Cu2ZrSe2S (C2/m, No. 12), La_Se center; ML-HSE06 hybrid DFT (remark: further charges may be stable); transition level above valence band (+1/0) 0.98 eV
RuW7S16 (Cmcm, No. 63), Ni_W center; ML-HSE06 hybrid DFT (remark: further charges may be stable); transition level above valence band (+1/0) 0.05 eV
Mg3Se2S (Cc, No. 9), P_S center; ML-DD-RSH-CAM (remark: further charges may be stable); transition level above valence band (+1/0) 1.33 eV
AgIn3P2Se2 (P-4m2), In on Ag's site; ML-r²SCAN+rVV10 with HSE06 band edges (remark: further charges may be stable); transition level above valence band (+1/0) 0.93 eV
Ca6Sb2AsP (P2_1/c, No. 14), Tb_Ca center; ML-r²SCAN+rVV10 with HSE06 band edges (remark: further charges may be stable; 4f levels left out); transition level above valence band (+1/0) 1.63 eV
LiHo3Ge2O8F2 (C2/c, No. 15), V_F center; ML-DD-RSH-CAM (remark: further charges may be stable; 4f levels left out); transition level above valence band (+1/0) 6.54 eV
Ta3SiBr7 (P3m1, No. 156), V_Br center; ML-DD-RSH-CAM (remark: further charges may be stable); transition level above valence band (+1/0) 0.94 eV
YCuS2 (Pnma, No. 62), Cr_Cu center; ML-HSE06 hybrid DFT (remark: further charges may be stable); transition level above valence band (+1/0) 1.00 eV
Na2VO3 (Cmc21), O on Na's site; ML-r²SCAN with HSE06 band edges (remark: further charges may be stable); transition level above valence band (+1/0) 0.69 eV
Mg5ZnO6 (C2/m, No. 12), Al_Zn center; ML-HSE06 hybrid DFT (remark: further charges may be stable); transition level above valence band (+1/0) 5.55 eV
In23MoAs8Te24 (Cm, No. 8), Cr_As center; ML-HSE06 hybrid DFT (remark: further charges may be stable); transition level above valence band (+1/0) 0.01 eV
PdGeO4 (C2/m), Br on O's site; ML-DD-RSH-CAM (remark: further charges may be stable); transition level above valence band (+1/0) 2.62 eV
monoclinic dibarium titanate, Nb_Ti center; ML-HSE06 hybrid DFT (remark: further charges may be stable); transition level above valence band (+1/0) 4.63 eV
Cu2AlBSe4 (I-4), Mg on Cu's site; ML-DD-RSH-CAM (remark: further charges may be stable); transition level above valence band (+1/0) 2.82 eV
Na2PtSe2 (Cmc2_1, No. 36), Au_Se center; ML-r²SCAN with HSE06 band edges (remark: further charges may be stable); transition level above valence band (+1/0) 0.44 eV
MgSe (magnesium selenide) (P4_2/mbc, No. 135), F_Se center; ML-HSE06 hybrid DFT (remark: further charges may be stable); transition level above valence band (+1/0) 2.85 eV
GaAs (gallium monoarsenide) (F-43m, No. 216), V_As center; ML-DD-RSH-CAM (remark: further charges may be stable); transition level above valence band (+1/0) 1.02 eV
Ca2MnTe3 (Cmc21), Fe on Mn's site; ML-HSE06 hybrid DFT (remark: further charges may be stable); transition level above valence band (+1/0) 0.52 eV
lithium niobite (LiNbO2), Cl_O center; ML-DD-RSH-CAM (remark: further charges may be stable); transition level above valence band (+1/0) 1.73 eV
Li2TiS3 (Fddd, No. 70), S_Li center; ML-r²SCAN+rVV10 with HSE06 band edges (remark: further charges may be stable); transition level above valence band (+1/0) 1.00 eV
BeCl2 (beryllium dichloride) (Ibam, No. 72), Os_Be center; ML-r²SCAN+rVV10 with HSE06 band edges (remark: further charges may be stable); transition level above valence band (+1/0) 2.35 eV
LiGe2N3 (Cmc21), Ge on N's site; ML-HSE06 hybrid DFT (remark: further charges may be stable); transition level above valence band (+1/0) 1.63 eV
Mg5Se4S (Immm, No. 71), F_Se center; ML-HSE06 hybrid DFT (remark: further charges may be stable); transition level above valence band (+1/0) 2.72 eV
KVMoO6 (Pnma, No. 62), v_K center; ML-DD-RSH-CAM (remark: further charges may be stable); transition level above valence band (+1/0) 1.68 eV
Ti2Pt2SnSi (Pm, No. 6), Bi_Si center; ML-r²SCAN with HSE06 band edges (remark: further charges may be stable); transition level above valence band (+1/0) 1.30 eV
HgAl4As4Se (R3m), Al on Hg's site; ML-r²SCAN with HSE06 band edges (remark: further charges may be stable); transition level above valence band (+1/0) 1.86 eV
Al4TiS8 (C2/m, No. 12), Ti_Al center; ML-DD-RSH-CAM (remark: further charges may be stable); transition level above valence band (+1/0) 0.83 eV
Ba2TlFe2Se4S2 (P6_3/mmc, No. 194), Al_Ba center; ML-HSE06 hybrid DFT (remark: further charges may be stable); transition level above valence band (+1/0) 0.82 eV
Cu2HgGeSeS3 (Cm, No. 8), H_i center; ML-r²SCAN with HSE06 band edges (remark: further charges may be stable); transition level above valence band (+1/0) 0.93 eV
Au2O3 (gold sesquioxide) (Fdd2, No. 43), Ni_Au center; ML-r²SCAN with HSE06 band edges (remark: further charges may be stable); transition level above valence band (+1/0) 0.63 eV
cotunnite-type calcium difluoride, Sc_Ca center; ML-r²SCAN with HSE06 band edges (remark: further charges may be stable); transition level above valence band (+1/0) 7.96 eV